# Estimates from a network trained on simulations (not simulated directly)

Ge2SeS2 (P21/c) by ML-r2SCAN → orientation-averaged linear expansion coefficient α(300 K) 17.3 ×10⁻⁶ K⁻¹
Cs2WSe2S2 (Pnma), (001) surface, from the bulk band edges by ML-r2SCAN+rVV10 → VBM depth below vacuum 4.98 eV
a-Si0.6Sm0.4O1.8 in contact with Si3Ge by ML-r2SCAN with hybrid band edges (remark: a learned potential made the glass; this method failed a lab check; 4f levels left out) → electron barrier height 2.60 eV
Ba4Ge2O (P21/m) by ML-r2SCAN+rVV10 → predicted band gap 0.00 eV
GeAs2S6(01-15) (R3) by an ML model of the study of adsorption in HSE06+D4 (starting from r2SCAN+rVV10's structures) → adsorption energy E_ads of CO calculated using HSE06 with the D4 dispersion correction -0.39 eV
amorphous Ge11As10S79 by ML-r2SCAN+D3 (remark: a learned potential made the glass) → formation energy -0.07 eV/atom
HfSb6Mo5 (P3m1) by ML-r2SCAN → electrical resistivity at 300 K 102 μΩ cm
niobium tungsten tantalum germanium oxide glass (W/(Nb+W+Ta+Ge) = 0.2, Ta/(Nb+W+Ta+Ge) = 0.16, Ge/(Nb+W+Ta+Ge) = 0.14) by ML-r2SCAN+rVV10 (remark: a learned potential made the glass) → modulus of elasticity 54 GPa
Ga2BiAs (I-42d), (001) surface by ML-r2SCAN+rVV10 → surface energy γ 0.77 J/m²
Ir (111)/ZrSi2 (001) (C49 type) by ML-r2SCAN+rVV10 (remark: this method failed a lab check) → work of separation 4.61 J/m²
trichlorobiphenyl (C12H7Cl3) (Cc) by ML-r2SCAN+rVV10 → conduction-band effective mass 4.9 m₀
TlSrH2Br8 (P-1) by ML-r2SCAN+rVV10 → valence-band hole effective mass 3.7 m₀
HfAlON glass (22 at.% Hf, 17.3 at.% Al, 42.5 at.% O and 18.2 at.% N) by ML-r2SCAN+rVV10 (remark: a learned potential made the glass) → mass density ρ_m 7.43 g/cm³
TiVS2 (Pmc21) by ML-r2SCAN+D4 → predicted band gap 0.00 eV
Rh (111)/TeO2 (101) (paratellurite type) by ML-r2SCAN+rVV10 (remark: this method failed a lab check) → work of separation 1.20 J/m²
Mg3Re deposited on a-Al2O3 by ML-r2SCAN (remark: a learned potential made the glass; this method failed a lab check) → eWF 3.35 eV
CsPSe6(010) (Pca21), from the bulk band edges by ML-r2SCAN+rVV10 → VBM depth below vacuum 5.33 eV
monolayer PbI2 on Bi(01-12) by ML-r2SCAN+rVV10 → work of adhesion W_adh for rigid separation 0.22 J/m²
Sr3VO6 (Cmc21) by ML-r2SCAN → predicted band gap 0.74 eV
GeBiCl3O (F-43m) by ML-r2SCAN and r2SCAN+rVV10 → high-frequency dielectric constant ε_∞ 4.18
Pnma Sr3SiO(010) on P21/c La2Si2O7(001) by ML-r2SCAN+rVV10 (remark: this method failed a lab check) → work of separation 1.55 J/m²
TlIn6AgTe3Se5S (P1) by ML-G0W0 with spin-orbit coupling → predicted band gap 1.53 eV
Sc2Ag (I4/mmm), (107) surface by ML-r2SCAN+rVV10 → surface energy γ 1.46 J/m²
1L-BiOI/TiS2 by ML-r2SCAN+rVV10 → work of adhesion W_adh for rigid separation 0.23 J/m²
Y4TeTc3 (Pmm2) by ML-r2SCAN → bulk modulus B 83 GPa
Cs2InCl5 (Pnma) by ML-r2SCAN+rVV10 → conduction-band effective mass 0.73 m₀
Mg6Ni4B5I5O15 (P-1), O_{I}, in the growth environment that most promotes this defect by ML-r2SCAN with HSE06 band edges (remark: further charges may be stable) → formation energy (E_F = E_g/2) 2.28 eV
Ir (001)/BeAl2O4 (100) (olivine type) by ML-r2SCAN+rVV10 with HSE06 band edges → Schottky barrier height for electrons 5.39 eV
crystalline WZrC2 deposited on a-HfO2 by ML-r2SCAN (remark: a learned potential made the glass; this method failed a lab check) → eWF 4.00 eV
SiBON glass (22.4 at.% Si, 14.9 at.% B, 53.9 at.% O and 8.8 at.% N) by ML-r2SCAN+rVV10 (remark: a learned potential made the glass) → modulus of elasticity 60 GPa
CsAuO2 (Cmcm), neutral v_{O}, O-rich chemical potentials by ML-r2SCAN → energy of formation 1.98 eV
magnesium selenate (MgSeO4) (Pnma) by ML-r2SCAN → ε_elec from r2SCAN 2.80